These calculated values have been blurred a little, so none is exact

crystal & case & functional & diffusion barrier (along [0 1 0]) [eV] \\
\hline
θ-Al2O3 & interstitial In atoms [+1] & approximate r2SCAN & 0.18 \\